Properties predicted by machine learning for real and hypothetical materials.

| Crystal | Symmetry | Functional | Remark | Result |
|---|---|---|---|---|
| Ti3TaN4 | Cmmm | ML-r²SCAN, quasi-harmonic to first order | - | mean linear thermal expansion coefficient at 300 K from r2SCAN 7.4 ppm/K |
| SrLi9Ga3B6RuO21 | P1 | ML-r2SCAN | without LO-TO splitting | highest Γ-point phonon frequency 1325 cm⁻¹ |